Estimated by a model fitted to DFT

C in Fd-3m, Zn on C moving with a neighbouring V_C with charge 0, diamond-cubic / estimated r2SCAN / migration energy: 8.57 eV
Ge in Fd-3m, C migration by the interstitial mechanism, diamond-cubic, charge +2 / ML-predicted r2SCAN / diffusion barrier: 0.67 eV